ML estimates for real and hypothetical materials (not first-principles results).

When C<sub>8</sub>H<sub>13</sub>F<sub>2</sub>N<sub>3</sub>O<sub>3</sub>Se (P2<sub>1</sub>, #4) is calculated with ML-r²SCAN+rVV10 shifted to the HSE06 gap, the optical absorption edge at 1 μm⁻¹ (direct transitions only) is 4.2 eV.